## Rb7Sr7SiMo2As7O36 (Pm)
ML-DFT (r2SCAN) results
transverse elastic wave velocity v_t: 2.4 km/s

## Mn7B3 (P63mc)
ML-DFT (r2SCAN) results
transverse elastic wave velocity v_t: 3.9 km/s

## CaCrRuP2 (I-4m2)
ML-DFT (r2SCAN) results
transverse elastic wave velocity v_t: 3.8 km/s

## Cu3Ni9Mo4As4P12 (P2/m)
ML-DFT (r2SCAN) results
transverse elastic wave velocity v_t: 3.4 km/s

## Ba3NiLa2Cu6O13 (Cm)
ML-DFT (r2SCAN) results
transverse elastic wave velocity v_t: 2.7 km/s

## Zn3Hg3Te4Se2 (Cmc21)
ML-r2SCAN+rVV10 results
transverse elastic wave velocity v_t: 1.6 km/s

## SnPt2Al2 (P63/m)
ML-DFT (r2SCAN) results
transverse elastic wave velocity v_t: 2.1 km/s

## Sr2Rh5Te4 (P312)
ML-DFT (r2SCAN) results
transverse elastic wave velocity v_t: 2.0 km/s

## Ba4Mg4Al10Ir3 (P4/nmm)
ML-DFT (r2SCAN) results
transverse elastic wave velocity v_t: 2.5 km/s

## Mg3Al4ZnSb8 (P63/mmc)
ML-DFT (r2SCAN) results
transverse elastic wave velocity v_t: 2.0 km/s

## Mn3Al2Fe5Ni3Pd2 (Immm)
ML-DFT (r2SCAN) results
transverse elastic wave velocity v_t: 2.9 km/s

## SrIr6Si2 (P4/mmm)
ML-DFT (r2SCAN) results
transverse elastic wave velocity v_t: 2.6 km/s